Q: What does ML-DFT-HSE06 give for orthorhombic Mn2 O7 Pb3 (Cmcm)?
A: The estimated band gap is 1.5 eV.

Task: estimate the ML-r²SCAN+rVV10 result for C14H13CuN3OS (P-1).
Answer: hole mass 13 m_e

Q: What does ML-r²SCAN+rVV10 give for orthorhombic Ga2 O12 Pt1 Sn1 Ta2 (Pnc2)?
A: The hole mass is 3.2 m_e.

Task: estimate the ML-DFT-r2SCAN result for silica with a Pd₃Re overlayer (remark: a learned potential made the glass; this method failed a lab check).
Answer: effective work function 4.5 eV

Q: What does ML-r²SCAN+rVV10 give for rhombohedral Cl6 In2 K1 Np1 (R3)?
A: The bulk modulus is 16 GPa.

Q: What does ML-r²SCAN+rVV10 give for 68.6HfO₂–14.3Ta₂O₅–17.1SnO₂ glass (mol%) (remark: a learned potential made the glass)?
A: The formation energy is -3.3 eV/atom.

Task: estimate the ML-DFT-r2SCAN result for hexagonal Li5 Nd1 (P6/mmm).
Answer: phonon-limited resistivity at 300 K 47 μΩ cm

Q: What does ML-r²SCAN with HSE06 band edges give for K on Ba's site in BaBiSbO6 (P-31c) (remark: further charges may be stable)?
A: The transition level above valence band (0/-1) is 1.1 eV.

Task: estimate the ML-HSE06 + SOC result for the ZnSe₁₋ₓTeₓ (x = 0.1875)/InₓAl₁₋ₓAs (x = 0.125) heterojunction grown on GaP(001) (remark: this method failed a lab check).
Answer: hole barrier from the first layer into the second -0.2 eV

Task: estimate the ML-HSE06 + SOC result for the AlₓGa₁₋ₓN (x = 0.4375)/In₀.₀₆₂₅Al₀.₆₈₇₅Ga₀.₂₅N heterojunction grown on GaN(0001) (remark: this method failed a lab check).
Answer: electron barrier from the first layer into the second 0.1 eV

Task: estimate the ML-r²SCAN+rVV10 result for 66.7SiO₂–33.3La₂O₃ glass (mol%) (remark: a learned potential made the glass).
Answer: formation energy -3.4 eV/atom

Q: What does ML-DFT-r2SCAN give for monoclinic B4 Pb1 W1 (P2₁)?
A: The shear modulus is 90 GPa.

Q: What does ML-r²SCAN on a learned potential's paths give for O hopping between interstitial positions in tetragonal Cr1 O8 Sr2 W1 (I4̄) (ion charge: -2, path: the easiest)?
A: The migration barrier is 0.6 eV.

Task: estimate the ML-DFT-HSE06 result for Sn substituting for Bi in cubic Ba3 Bi1 N1 (Pm3̄m) (remark: further charges may be stable).
Answer: transition level above valence band (+1/0) 0.1 eV

Q: What does ML-DD-RSH-CAM give for Ge on Sb's site in GaSb (F-43m) (remark: further charges may be stable)?
A: The transition level above valence band (0/-1) is 0.0 eV.

Task: estimate the ML-r²SCAN+rVV10 result for monoclinic Br15 I2 Ir3 Pb1 Zn15 (P2₁/m).
Answer: hole mass 1.1 m_e

Q: What does ML-DFT-r2SCAN give for the (001) tetragonal Nb1 Sb1 Se1 Si2 Zr1 surface (P4/nmm)?
A: The work function is 4.9 eV.

Task: estimate the ML-r²SCAN+rVV10 result for P63mc MgTe(11-20) on P2/c MgWO4(010) (remark: this method failed a lab check).
Answer: work of separation 0.5 J/m²

Q: What does ML-DFT-r2SCAN give for SiO₂/HfO₂ (amorphous, oxide dipole layer with Na/V = 75/25) (remark: a learned potential made the glass; this method failed a lab check; the HfO2 is largely crystalline)?
A: The threshold shift is -1.34 V.

Task: estimate the ML-r²SCAN+rVV10 with HSE06 band edges result for scandium arsenide (100) on top of gallium phosphide (100) (remark: this method failed a lab check).
Answer: electron barrier 1.7 eV

Q: What does ML-DFT-HSE06 give for orthorhombic S2 Sr1 Zn1 (Pnma)?
A: The electronic permittivity is 4.9.

Q: What does ML-DFT-r2SCAN give for Li5AlHF7 (P213)?
A: The electronic permittivity by r2SCAN is 2.0.

Q: What does ML-DFT-r2SCAN give for the (0001) surface of BeBPSe (P-3m1)?
A: The ionization energy is 5.4 eV.

Q: What does ML-DFT-r2SCAN give for orthorhombic Cu3 Ga1 Zr4 (Pmm2)?
A: The estimated band gap is 0.0 eV.

Q: What does ML-DFT-r2SCAN give for monoclinic Bi3 Ge1 Te4 (C2)?
A: The hole mass is 0.27 m_e.

Task: estimate the ML-DFT-r2SCAN result for trigonal Ca1 O6 Sn1 Te1 (P312).
Answer: electronic permittivity 3.3

Q: What does ML-DFT-r2SCAN give for tetragonal Ba3 Sc1 Zn4 (P4/mmm)?
A: The formation energy is -0.2 eV per atom.

Task: estimate the ML-r²SCAN+rVV10 result for palladium(001) bonded to C-ended molybdenum monocarbide (0001) (remark: this method failed a lab check).
Answer: work of separation 5.1 J/m²

Q: What does ML-DFT-HSE06 give for monoclinic As1 Se4 Y1 (P2₁/c)?
A: The estimated band gap is 1.6 eV.

Task: estimate the ML-RPBE result for the (11-3) surface of HfCo2Al3 (C2/m).
Answer: adsorption energy of CO by RPBE -1.9 eV

Task: estimate the ML-DFT-HSE06 result for triclinic Ge4 O11 Te1 (P1̄).
Answer: estimated band gap 3.7 eV

Q: What does ML-r²SCAN with hybrid band edges give for amorphous Y0.8Zr0.2O1.6 on monolayer MoSe2 (remark: a learned potential made the glass; this method failed a lab check)?
A: The electron barrier is 2.9 eV.